# Predictions of a model fitted to DFT for possibly hypothetical materials

ML-r²SCAN run on MoPd3Au4 (I4/mmm) finished: interband ε2 (1.25 eV) = 45.2
ML-r2SCAN+rVV10 run on Ca3YP (Imma) finished: interband ε2 (1.25 eV) = 13.3
ML-r²SCAN run on VSc (Imma) finished: interband ε2 (1.25 eV) = 25.6
ML-r2SCAN+rVV10 run on Ba3B4Ag4 (Immm) finished: interband ε2 (1.25 eV) = 16.7
ML-r²SCAN run on Pd2Ni (Cmcm) finished: interband ε2 (1.25 eV) = 40.1
ML-r²SCAN run on LaCo2Ni (R3m) finished: interband ε2 (1.25 eV) = 30.8
ML-r²SCAN run on Ti3Pt2ZnIn3 (P-62m) finished: interband ε2 (1.25 eV) = 41.3
ML-r²SCAN run on Y2RhCu (Fm-3m) finished: interband ε2 (1.25 eV) = 11.0
ML-r²SCAN run on TbIrZn2 (Immm) finished: interband ε2 (1.25 eV) = 23.4
ML-r²SCAN run on GaSn2Ge (I-42d) finished: interband ε2 (1.25 eV) = 9.5
ML-r²SCAN run on La8CuPtRh6 (Pmm2) finished: interband ε2 (1.25 eV) = 27.1
ML-r²SCAN run on Y3Ir4Si2 (P-62m) finished: interband ε2 (1.25 eV) = 27.0
ML-r2SCAN+rVV10 run on ordered SnTe0.2S0.8 (C2/m) finished: interband ε2 (1.25 eV) = 21.9
ML-r²SCAN run on Sc4Rh3Al (P4/mmm) finished: interband ε2 (1.25 eV) = 20.6
ML-r²SCAN run on ordered Ba0.5Ca0.5MoZn (P-3m1) finished: interband ε2 (1.25 eV) = 25.8
ML-r²SCAN run on PdPt2Ga (P4/mmm) finished: interband ε2 (1.25 eV) = 29.4
ML-r²SCAN run on Zr4GaGe (P4/mcc) finished: interband ε2 (1.25 eV) = 22.6
ML-r²SCAN run on LaLi2In2 (I4/mmm) finished: interband ε2 (1.25 eV) = 21.1
ML-r²SCAN run on La6Sc4Al3Zn12Pd16 (Pmma) finished: interband ε2 (1.25 eV) = 28.9
ML-r²SCAN run on Nb3GeMo4 (Pmmm) finished: interband ε2 (1.25 eV) = 43.8
ML-r²SCAN run on LaFeZn6 (P-6m2) finished: interband ε2 (1.25 eV) = 36.7
ML-r2SCAN+rVV10 run on NaEu2Zn (P4/mmm) finished: interband ε2 (1.25 eV) = 20.0
ML-r²SCAN run on CrPt (P21/c) finished: interband ε2 (1.25 eV) = 37.4
ML-r²SCAN run on Li15Sr4 (I-43d) finished: interband ε2 (1.25 eV) = 7.1